Surrogate-model predictions

| Formula | Method | Remark | Interfacial work of separation [J m⁻²] |
|---|---|---|---|
| Ti2GaN(0001)/Ta3AlC2(0001) junction | surrogate r²SCAN+rVV10 | - | 5.77 |
| ScGe2(010)/AlGaAs2(100) [zincblende (110)] junction | surrogate r²SCAN+rVV10 | this method failed a lab check: work of separation | 1.53 |
| InGaP2(100) [zincblende (110)]/Ba3As2O8(0001) junction | surrogate r²SCAN+rVV10 | - | 0.3 |
| Nb3Te(100)/AlInP2(001) [zincblende (100)] junction | surrogate r²SCAN+rVV10 | this method failed a lab check: work of separation | 2.62 |
| YCrO3(001)/Mg2Sn(110) junction | surrogate r²SCAN+rVV10 | - | 1.65 |
| PdAs2(110)/NiAs(10-11) junction | surrogate r²SCAN+rVV10 | - | 1.84 |
| LuPd(111)/Hf(0001) junction | surrogate r²SCAN+rVV10 | - | 3.25 |
| Pd(110)/Ti3AlC(111) junction | surrogate r²SCAN+rVV10 | - | 5.01 |
| HfW2(110)/MgF2(110) junction | surrogate r²SCAN+rVV10 | this method failed a lab check: work of separation | 0.96 |
| Sr(0001)/K(111) junction | surrogate r²SCAN+rVV10 | - | 0.42 |
| Ta(110) on Y-ended YB2(0001) (aluminium diboride structure) | surrogate r²SCAN+rVV10 | this method has passed no lab check, and failed one on pairs that react | 2.85 |
| R-3m PtCoO2(0001) on Fm-3m TiN(100) | surrogate r²SCAN+rVV10 | - | 3.79 |
| Pnnm Pd2B(010) on Pm-3m KMgH3(110) | surrogate r²SCAN+rVV10 | this method failed a lab check: work of separation | 1.59 |
| Pa(110)/Ta5B6(010) junction | surrogate r²SCAN+rVV10 | - | 4.66 |
| Cu3Au(111)/Cu2ZnGeS4(103) junction | surrogate r²SCAN+rVV10 | this method failed a lab check: work of separation | 1.28 |
| monoclinic MoO2(10-1)/ZnF2(110) junction | surrogate r²SCAN+rVV10 | this method failed a lab check: work of separation | 1.21 |
| Zr(0001)/Bi2Se3(0001) junction | surrogate r²SCAN+rVV10 | this method failed a lab check: work of separation | 2.54 |
| Ti2O(0001)/SrCO3(001) junction | surrogate r²SCAN+rVV10 | this method failed a lab check: work of separation | 0.96 |
| TaRu(111)/RbTbSe2(11-20) junction | surrogate r²SCAN+rVV10 | this method failed a lab check: work of separation | 1.76 |
| Hf5Te4(100)/Sr2GeSe4(100) junction | surrogate r²SCAN+rVV10 | this method failed a lab check: work of separation | 0.82 |
| C2/c Cu6Sn5(001) on Pnnm FeP2(010) | surrogate r²SCAN+rVV10 | this method failed a lab check: work of separation | 1.72 |
| Ti2O3(11-20)/Sr4As2O(101) junction | surrogate r²SCAN+rVV10 | this method failed a lab check: work of separation | 1.19 |
| LuMg(100)/Ca3Ti2O7(100) junction | surrogate r²SCAN+rVV10 | this method failed a lab check: work of separation | 2.56 |
| Cr(100)/Co2FeAl(100) junction | surrogate r²SCAN+rVV10 | - | 4.24 |